Estimates, from a fitted model

# ML-estimated Young's modulus E [GPa]; ML-estimated fusion temperature [K]; ML-estimated bulk modulus [GPa]; ML-estimated heat of formation [eV/atom]
As1 Ir1 Zr1 = 216 2100 192 -1.04
Mn3 Ni5 Ru4 Sm6 = 90 1200 108 -0.29
Hf0.2Ti0.8 = 116 1800 102 -0.02
Bi1 Cu3 = 88 940 91 0.06
Fe<sub>3.9</sub>Ge<sub>0.1</sub>N<sub>0.95</sub> = 113 1300 154 -0.04
Ge1 Mo3 Si3 = 321 1900 198 -0.38
Eu1 Ge1 Mn1 = 84 1400 49.5 -0.57
Ga<sub>3.5</sub>Ge<sub>1.5</sub>Pd = 100 650 88 -0.31
H5 O1 Rb3 Ta3 = 44.5 960 32.1 -0.54
V6 Zr7 = 62 1600 105 -0.04
Hf2 O7 Sm2 = 235 2600 175 -3.84
hexagonal Ta<sub>1.8</sub>Mn<sub>1.2</sub> (P6<sub>3</sub>/mmc, #194) = 259 2200 213 -0.11
Al3 O7 Ta1 = 276 2100 187 -3.31
Ba1 Co2 Ge3 Zr1 = 117 1500 87 -0.57
Ir0.9Sb0.84Se0.94S0.06 = 198 1700 145 -0.54
AgNi = 126 1300 135 0.15
hexagonal Nd<sub>0.08</sub>Zr<sub>0.92</sub> (P6<sub>3</sub>/mmc, #194) = 88 1700 82 -0.07
C1 Hf1 N4 Zr4 = 404 3300 240 -1.80
Ti<sub>2</sub>AlC<sub>0.9</sub>N<sub>0.1</sub> = 271 2300 145 -0.78
Pm-3m Ni3.04Ga0.836Ce0.044Ta0.08 = 205 1400 179 -0.28
Zr0.5Ti1.5O4 = 217 2100 177 -3.39
Fe<sub>3.32</sub>Ge<sub>0.68</sub>N<sub>0.95</sub> = 184 1300 173 -0.10
Nb<sub>0.95</sub>Mo<sub>0.05</sub> = 92 2500 178 -0.03
Co2 Sn2 Sr1 = 91 1300 59 -0.28
Ti<sub>2</sub>Al<sub>0.03</sub>C<sub>0.97</sub>O = 359 2800 242 -1.92
Ge<sub>0.95</sub>Rh<sub>0.05</sub> = 104 780 76 -0.01
Gd3 Nb1 O7 = 182 2300 132 -3.59
Ru2 S5 = 265 1600 157 -0.63
P3 Ru3 Sn1 Ti3 = 229 1900 189 -0.91
Ni<sub>4</sub>Sb<sub>9.9</sub>Sn<sub>2.1</sub> = 105 930 81 -0.20
Co1 Mo1 O1 Te1 = 79 1300 72 -0.77
Cs<sub>2</sub>Pt<sub>3</sub>S<sub>3.6</sub>Se<sub>0.4</sub> = 23.8 1200 24.5 -0.80